Machine-learning estimates, not calculations

TaSe₃ (001) covered by ScAl₃ (110)
functional: surrogate r2SCAN+rVV10
work of separation: 1.5 J/m²

Fd-3m YPt2(111) on Pm-3m TiIr3(100)
functional: surrogate r2SCAN+rVV10
work of separation: 4.5 J/m²

rhombohedral BaTiO₃ (112̄0) covered by Rh₂P (110)
functional: surrogate r2SCAN+rVV10
remark: this method failed a lab check: work of separation
work of separation: 1.2 J/m²

PbSe (110) covered by CoSb₃ (110)
functional: surrogate r2SCAN+rVV10
work of separation: 1 J/m²

IrGe (001) covered by VRh₃ (110)
functional: surrogate r2SCAN+rVV10
work of separation: 3.9 J/m²

PtAl (111) covered by Ti₂N (110)
functional: surrogate r2SCAN+rVV10
work of separation: 4.9 J/m²

VB (010) covered by LaS (100)
functional: surrogate r2SCAN+rVV10
work of separation: 2.3 J/m²

LiNbO₂ (0001) covered by CoGa (110)
functional: surrogate r2SCAN+rVV10
remark: this method failed a lab check: work of separation
work of separation: 1 J/m²

Im-3m W(111) on Pm-3m ThRh3(111)
functional: surrogate r2SCAN+rVV10
work of separation: 4.5 J/m²

Fm-3m LaTe(100) on Pnma GeS(100)
functional: surrogate r2SCAN+rVV10
remark: this method failed a lab check: work of separation
work of separation: 0.9 J/m²

Nb₃Al₂C (100) covered by V₃Si (100)
functional: surrogate r2SCAN+rVV10
work of separation: 4.2 J/m²

monoclinic HfO₂ (111̄) covered by TiB₂ (101̄2)
functional: surrogate r2SCAN+rVV10
remark: this method failed a lab check: work of separation
work of separation: 1.9 J/m²

Pnnm PtGe2(101) on P4/nmm BaHCl(001)
functional: surrogate r2SCAN+rVV10
remark: this method failed a lab check: work of separation
work of separation: 0.6 J/m²

Yb (100) covered by CoSi₂ (110)
functional: surrogate r2SCAN+rVV10
work of separation: 2.8 J/m²

LiTl (100) covered by Mo₂B (001)
functional: surrogate r2SCAN+rVV10
work of separation: 2.3 J/m²

Mg₂V₂O₇ (010) covered by FeNi (100)
functional: surrogate r2SCAN+rVV10
remark: this method failed a lab check: work of separation
work of separation: 1.9 J/m²

Cs₂PbCl₆ (111) covered by CoPt (001)
functional: surrogate r2SCAN+rVV10
remark: this method failed a lab check: work of separation
work of separation: 2 J/m²

LiC (011) covered by TaB₂ (101̄2)
functional: surrogate r2SCAN+rVV10
remark: this method failed a lab check: work of separation
work of separation: 2 J/m²

AlP (100) covered by BaSrTi₂O₆ (110) [perovskite (100)]
functional: surrogate r2SCAN+rVV10
work of separation: 1.8 J/m²

Ti₃Al (0001) covered by PtCoO₂ (0001)
functional: surrogate r2SCAN+rVV10
work of separation: 7.9 J/m²

P63/mmc Zn(0001) on Pm-3m MgAu(100)
functional: surrogate r2SCAN+rVV10
work of separation: 1.8 J/m²

Ti₂GaC (0001) covered by Tb (0001)
functional: surrogate r2SCAN+rVV10
work of separation: 3.1 J/m²

V (110) coating on Li₃PO₄ (110)
functional: surrogate r2SCAN+rVV10
remark: this method failed a lab check: a work of adhesion's change between two substrates
work of separation: 0.8 J/m²

monoclinic Al₂O₃ (100) covered by BaHfN₂ (001)
functional: surrogate r2SCAN+rVV10
work of separation: 0.7 J/m²